Compound; Space group; Case; Theory; Remark; Result
B2 O47 Sn18 Zn8; P1; -; ML-DFT-r2SCAN; without LO-TO splitting; highest zone-center phonon 1021 cm-1
a-Al0.42Zn0.32In0.26O1.34; -; -; ML-r2SCAN+rVV10; a learned potential made the glass; Young's modulus 113 GPa
Pm-3m PbTiO3 (110) deposited on Pnnm Ti2Se (100); -; -; ML-r2SCAN+rVV10; this method failed a lab check; work of separation 2.81 J/m²
Ag1 Ni3 Zn4; R-3m; -; ML-r2SCAN+rVV10; -; formation energy -0.16 eV/atom
monolayer WSSe (S side down) on NiAl(110); -; -; ML-r2SCAN+rVV10 with HSE06 band edges; this method failed a lab check; electron barrier 0.56 eV
Ba3 O5 Pt1(221) surface; P4/mbm; from the bulk band edges; ML-DFT-r2SCAN; -; ionization potential 2.99 eV
Sm5AlS4; C2/m; -; ML-DFT-r2SCAN; -; formation energy -1.92 eV/atom
Mn2Ir6S11; Cc; (010) surface; ML-DFT-r2SCAN; -; surface energy 1.11 J/m2
Ag1 Mn1 O6 Pt1; C2/c; -; ML-DFT-r2SCAN; -; plasma frequency 1.15 eV
La2 O6 P2; P21/c; V_La⁰ defect, under lanthanum-rich conditions; ML-r2SCAN+rVV10; -; formation energy 10.60 eV
Zr5Pd5Ru2Au8; P2/c; (021) surface; ML-RPBE; -; adsorption energy of H by RPBE -0.42 eV
Fe2NbGa; Fm-3m; -; ML-DFT-r2SCAN; without LO-TO splitting; highest zone-center phonon 260 cm-1
Cr4 Ga1 Mo1; F-43m; -; ML-DFT-r2SCAN; -; formation energy 0.23 eV/atom
Pr2USe5; Pnma; neutral U vacancy, U-rich; ML-r2SCAN+rVV10; -; formation energy 4.60 eV
La1 Pd3 Ti2; P6/mmm; -; ML-DFT-r2SCAN; -; shear modulus 41.8 GPa
F4 Ra1 Sn1; P4/nmm; -; ML-r2SCAN+rVV10, averaged at 300 K; -; mean hole mass 2.66 mₑ
Cl4 Ni4 O21 W1; I212121; -; ML-DFT-HSE06; -; estimated band gap 4.50 eV
a-Ge0.33Sb0.26As0.23S0.18; -; -; ML-r2SCAN with HSE06's shift; "a learned potential made the glass; this method failed a lab check"; estimated Tauc gap 0.36 eV
FeCoPt2; Pmmm; (112) surface; ML-DFT-r2SCAN; -; surface energy 1.94 J/m2
amorphous Si68La32 oxynitride with 40% N; -; -; ML-DFT-HSE06; a learned potential made the glass; estimated gap with tail states 4.26 eV
Ga1 In8 Ir4 La3 Sr1; P4/mmm; -; ML-DFT-r2SCAN; -; estimated band gap 0.00 eV
P4 Sn3(100) surface; P-43m; -; ML-r2SCAN+rVV10; -; ionization potential 5.35 eV
Ga2Ag3SnPdAu2; Cmcm; -; ML-DFT-r2SCAN; -; estimated band gap 0.00 eV
Au2 F8 Zn1; C2/m; -; ML-r2SCAN+rVV10; -; hole mass 3.5 m_e